Estimates for ideal, clean interfaces

{"formula": "Mo2N(001)/AlO2H(100) stack", "xc": "ML-estimated r2SCAN+rVV10", "remark": "this method failed a lab check: work of separation", "W_sep [J m-2]": 1}